Rough figures, taken from calculations and perturbed at random

- monoclinic ordered Hf0.5Zr0.5O2 [No. 7], vacancy-H pair (V(Hf)–H(i)), ordered alloy phase: approximate HSE06 (remark: the host may rearrange around v_Hf–H_i(+1); the host may rearrange around v_Hf–H_i(0)) trap level Et − Ev (+1/0) 1.83 eV